Machine-learning estimates, not calculations

With estimated HSE06, we obtain for the +2 state of vacancy-assisted Si on O sites (with V_O) in tetragonal ZrO2 a migration barrier of 2 eV. With estimated r2SCAN, we obtain for Ge hopping via vacancies in BAs [F-43m] (zinc-blende, on B's site, paired with a vacancy of B, charge -1) a migration barrier of 3.28 eV. Calculations on the Sb interstitial carrying total charge -1 in GaP (zinc-blende) with ML-HSE06 yield a migration barrier of 0.91 eV. Calculations on interstitially diffusing S in charge state 0 in monoclinic HfO2 with estimated HSE06 yield a migration barrier of 1.77 eV. With surrogate HSE06, we obtain for Re on interstitial sites carrying total charge +2 in SrTiO3 [I4/mcm] (tetragonal) a diffusion barrier of 2.25 eV. With estimated r2SCAN, we obtain for C on the Sn site paired with a Sn vacancy [-4] in SnO2 (rutile) a rate-limiting migration barrier of 2.42 eV. With ML-estimated r2SCAN, we obtain for Sb_Al + V_Al complex [-1] in Al2O3 [C2/m] (θ-phase) a rate-limiting migration barrier of 3.04 eV. Calculations on migration of interstitial Sb in GeO2 [P3121] (α-quartz, charge +1) with surrogate HSE06 yield a hopping barrier for long-range diffusion of 0.92 eV. With ML-r2SCAN, we obtain for interstitially diffusing Hf with charge 0 in AlN [P63mc] (wurtzite) a kinetic barrier to long-range diffusion of 1.73 eV. Calculations on mobile interstitial Sc carrying total charge +3 in InGaZnO4 [P2/m] (ordered crystalline) with surrogate r2SCAN yield a diffusion barrier of 1.4 eV. Calculations on the interstitial N atom in the +3 charge state in fluorite CaF2 with ML-predicted r2SCAN yield a hopping barrier for long-range diffusion of 0.9 eV. With ML-HSE06, we obtain for the -2 state of interstitial C atoms in wurtzite ZnO a rate-limiting migration barrier of 1.56 eV. Calculations on the -2 state of the O_Si–V_Si complex in SiC [P63mc] (4H) with surrogate r2SCAN yield a migration enthalpy of 6.11 eV. Calculations on beryllium migration by the interstitial mechanism in SiO2 [P3221] (α-quartz, charge 0) with ML-predicted HSE06 yield a migration barrier of 1.45 eV. Calculations on Si migration by the vacancy mechanism in CdTe [F-43m] (zinc-blende, on Cd's site, paired with a vacancy of Cd, charge 0) with ML-predicted HSE06 yield a hopping barrier for long-range diffusion of 1.98 eV. With ML-estimated r2SCAN, we obtain for migration of interstitial cobalt in TiO2 [P42/mnm] (rutile, charge +1) a rate-limiting migration barrier of 0.89 eV.